Calculated results with some random noise added

Within approximate HSE06, the 1NN complex of substitutional Sn on the Hf site with substitutional Sc on the Hf site in monoclinic HfO2 is found to have a binding energy evaluated at the conduction band's bottom of -0.32 eV.